CrO2 (space group Imm2); ML-r²SCAN+U; hole effective mass along [001] 2.63 m₀